Surrogate-model predictions (not first-principles results)

compound & symmetry & system & method & result \\
\hline
AlScMgSe4 & Pnma & temp. 300 K & ML-r2SCAN+rVV10 & isotopically pure lattice thermal conductivity 3.4 W/(m K) \\
Rb3SbSe3 & P2_13 & - & ML-r²SCAN & mean lattice thermal conductivity with one isotope of each element at 300 K by the Boltzmann equation in r2SCAN 0.288 W/(m K) \\
Na2BiSbSe4 & P21/m & - & ML-r2SCAN+rVV10 & mean lattice thermal conductivity with one isotope of each element at 300 K by the Boltzmann equation in r2SCAN 1.07 W/(m K) \\
ZrCa4O6 & R-3c & temp. 300 K & ML-r²SCAN & isotopically pure lattice thermal conductivity 2.07 W/(m K) \\
CaDy16HfSe7S20 & Cm & at 300 K & ML-r2SCAN+rVV10 & isotopically pure lattice thermal conductivity 2.60 W/(m K) \\
Ru3Ba2O8 & C2/m & - & ML-r²SCAN & mean lattice thermal conductivity with one isotope of each element at 300 K by the Boltzmann equation in r2SCAN 5.4 W/(m K) \\
gadolinium aluminum garnet & Pm & temperature: 300 & ML-r²SCAN & mean lattice thermal conductivity with one isotope of each element at 300 K by the Boltzmann equation in r2SCAN 8.8 W/(m K) \\
CdCu2SiTe3S & Cm & temp. 300 K & ML-r²SCAN & isotopically pure lattice thermal conductivity 3.6 W/(m K) \\
LiUO2(FeO3) & P21/c & at 300 K & ML-r²SCAN & isotopically pure lattice thermal conductivity 4.3 W/(m K) \\
V5Sr9Ba6Sb15 & P2_1/c & - & ML-r²SCAN & mean lattice thermal conductivity with one isotope of each element at 300 K by the Boltzmann equation in r2SCAN 0.91 W/(m K) \\
RuSr3KO6 & R-3c & temp. 300 K & ML-r²SCAN & isotopically pure lattice thermal conductivity 4.4 W/(m K) \\
BaCs2H4 & I4/mmm & temp. 300 K & ML-r²SCAN & isotopically pure lattice thermal conductivity 2.13 W/(m K) \\
Ba2SbI & R-3m & - & ML-r2SCAN+rVV10 & mean lattice thermal conductivity with one isotope of each element at 300 K by the Boltzmann equation in r2SCAN 1.59 W/(m K) \\
C6H4N2S4 & P2_1/c & - & ML-r2SCAN+rVV10 & mean lattice thermal conductivity with one isotope of each element at 300 K by the Boltzmann equation in r2SCAN 1.56 W/(m K) \\
SrMnOS & Cmc21 & at 300 K & ML-r²SCAN & isotopically pure lattice thermal conductivity 4.6 W/(m K) \\
SiTeS & P2_1/c & temp. 300 K & ML-r2SCAN+rVV10 & isotopically pure lattice thermal conductivity 1.94 W/(m K) \\
Al4Sb3As & P-43m & temp. 300 K & ML-r2SCAN+rVV10 & isotopically pure lattice thermal conductivity 46 W/(m K) \\
HfH2O & R3m & temp. 300 K & ML-r²SCAN & isotopically pure lattice thermal conductivity 29.2 W/(m K) \\
MgCdI4 & I4_1cd & temperature: 300 & ML-r2SCAN+rVV10 & mean lattice thermal conductivity with one isotope of each element at 300 K by the Boltzmann equation in r2SCAN 0.34 W/(m K) \\
Bi2BaS4 & C2/c & temp. 300 K & ML-r2SCAN+rVV10 & isotopically pure lattice thermal conductivity 1.06 W/(m K) \\
LuCsGeS3 & P2_1/m & temp. 300 K & ML-r2SCAN+rVV10 & isotopically pure lattice thermal conductivity 1.95 W/(m K) \\
CdCu2GeTe3S & Cm & - & ML-r²SCAN & mean lattice thermal conductivity with one isotope of each element at 300 K by the Boltzmann equation in r2SCAN 3.9 W/(m K) \\
ScS3 & P-42_1m & temp. 300 K & ML-r2SCAN+rVV10 & isotopically pure lattice thermal conductivity 3.6 W/(m K) \\
La4ErP5 & I-4 & temperature: 300 & ML-r²SCAN & mean lattice thermal conductivity with one isotope of each element at 300 K by the Boltzmann equation in r2SCAN 5.0 W/(m K) \\